Estimated by a model fitted to DFT

Within ML-HSE06, a single Te atom replacing O adjacent to Cu occupying one Hf site in monoclinic HfO2 (remark: shallow levels aren't counted) is found to have a location of ε(-2/-3) above the valence band edge of 3.43 eV.
Substitutional Nb on the Zn sublattice diffusing with a Zn vacancy [-1] in ZnSe in F-43m (zinc-blende) was studied in ML-predicted HSE06, where its migration energy equals 1.76 eV.
Within estimated HSE06, one N atom in place of a host C atom with one Cl atom in place of a host C atom as its nearest neighbour in 4H-SiC is found to have a fixed-charge binding energy for Cl_C(+3) + N_C(+1) → Cl_C–N_C(+4) of -1.28 eV.
Within ML-estimated HSE06, the O_i defect directly beside Se occupying one O site in ceria (CeO2) in Fm-3m (remark: shallow levels aren't counted) is found to have a location of ε(+4/+2) above the valence band edge of 1.03 eV.
Within ML-predicted HSE06, Zr on Ga's site next to interstitial Li in wurtzite GaN is found to have a binding energy of the pair in charge state +2 of -0.37 eV.
The interstitial N atom, q = -1 in rutile SnO2 was studied in ML-estimated r2SCAN, where its hopping barrier for long-range diffusion equals 1.62 eV.
The Ga_W-Na_i pair in 2H-WSe2 in P63/mmc was studied in estimated HSE06, where its equilibrium binding energy at mid-gap equals 0.88 eV.
Within ML-estimated HSE06, the Zr vacancy paired with the Re-on-Zr substitution at nearest-neighbour distance in monoclinic ZrO2 in P21/c is found to have a stabilization energy of the pair in Re_Zr(+1) + v_Zr(-4) → Re_Zr–v_Zr(-3) of 1.17 eV.
The P_Si-Cu_i pair in alpha-quartz SiO2 was studied in ML-predicted HSE06, where its binding energy (positive if they attract) (P_Si(-1) + Cu_i(-1) → P_Si–Cu_i(-2)) equals 0.47 eV.
Within ML-predicted HSE06, Ag on C's site next to interstitial Li in diamond (remark: shallow levels aren't counted) is found to have a -1/-2 thermodynamic level (from VBM) of 3.33 eV.
Al on Ca's site next to a vacancy of Ca in fluorite CaF2 was studied in ML-estimated HSE06 (remark: shallow levels aren't counted), where its ε(+2/+1) − E_V equals 0.77 eV.
A complex of one Si atom in an interstitial position and Cr at an interstitial site at nearest-neighbour separation in diamond cubic Si was studied in ML-estimated HSE06 (remark: shallow levels aren't counted), where its energy of the +2/+1 transition above the valence band top equals 0.07 eV.
Within ML-estimated r2SCAN, H hopping via vacancies in Ag in Fm-3m (fcc, on Ag's site, paired with a vacancy of Ag) is found to have a diffusion barrier of 0.36 eV.
Within ML-estimated HSE06, Zn on Al's site next to interstitial Cl in θ-Al2O3 (remark: shallow levels aren't counted) is found to have a location of ε(-1/-2) above the valence band edge of 4.54 eV.
Within ML-HSE06, a single N atom replacing Te and In substituting for Zn side by side in sphalerite ZnTe is found to have a binding energy of the neutral pair of 2.85 eV.
Within surrogate HSE06, Li in place of one Zn atom paired with Ni at a Zn site in zincite (ZnO) (remark: shallow levels aren't counted) is found to have a ε(+1/0) − E_V of 0.39 eV.
Within ML-predicted HSE06, a vacancy of La next to interstitial Cu in hexagonal La2O3 (remark: shallow levels aren't counted) is found to have a transition level below conduction band (+1/0) of 4.13 eV.
The 1NN complex of the Sr_Al substitutional defect with a single Ni atom replacing Al in w-AlN was studied in ML-predicted HSE06, where its charge-neutral pair binding energy equals 0.71 eV.
One Sn atom in place of a host Si atom adjacent to the V_Si defect in beta-Si3N4 in P63/m was studied in ML-predicted HSE06, where its neutral complex dissociation energy equals 0.92 eV.
B substituting for Ga immediately neighbouring substitutional Cl on the As site in zinc-blende GaAs was studied in ML-predicted HSE06 (remark: shallow levels aren't counted), where its ε(+2/0) above the valence band maximum equals 0.87 eV.
Within ML-estimated HSE06, Be on Zr's site next to In on Hf's site in HfZrO4 in Pc (an ordered alloy) (remark: shallow levels aren't counted) is found to have a transition level above valence band (-1/-3) of 1.72 eV.
A nearest-neighbor pair of an In_Y substitution and a Ge_Y substitution in cubic Y2O3 was studied in ML-predicted HSE06 (remark: shallow levels aren't counted), where its position of the +2/+1 level above the VBM equals 0.4 eV.
Within ML-predicted HSE06, a complex of C at an O site and Li on the Cu site in cuprite (Cu2O) (remark: shallow levels aren't counted) is found to have a ε(0/-1) referenced to the valence band edge of 0.92 eV.
Within surrogate HSE06, Cu on Ti's site next to interstitial Cr in anatase TiO2 is found to have a Fermi-level-dependent binding energy at the conduction band's bottom of 0.85 eV.
A complex of Ba on the In site and Si in place of one O atom in bixbyite In2O3 in Ia-3 was studied in estimated HSE06, where its neutral-state association energy equals 2.57 eV.
Within surrogate HSE06, the Ga_O-P_O complex in InGaZnO4 in P2/m (an ordered alloy) (remark: shallow levels aren't counted) is found to have a +2/0 thermodynamic level (from VBM) of 2.24 eV.
Within ML-predicted HSE06, Cu on Ge's site next to a vacancy of O in quartz-type GeO2 is found to have a pair binding energy for a Fermi level at mid-gap of 3.01 eV.
Potassium in place of one molybdenum atom next to lutetium replacing a molybdenum atom in 2H-MoS2 in P63/mmc was studied in estimated HSE06, where its stabilization energy of the pair in K_Mo(-1) + Lu_Mo(-1) → K_Mo–Lu_Mo(-2) equals 0.34 eV.
P substituting for As paired with substitutional Si on the In sublattice in CuAu-I ordered InGaAs2 in P-4m2 (an ordered alloy) was studied in estimated HSE06, where its association energy for P_As(0) + Si_In(+1) → P_As–Si_In(+1) equals -0.07 eV.
Within surrogate HSE06, a Cd_B substitution next to N on the B site in h-BN is found to have a binding energy (positive if they attract) (between neutral defects) of 2.47 eV.
An interstitial H atom immediately neighbouring one Cd atom in place of a host Si atom in hafnon, HfSiO4 was studied in ML-predicted HSE06, where its energy released by the reaction Cd_Si(0) + H_i(+1) → Cd_Si–H_i(+1) equals 0.81 eV.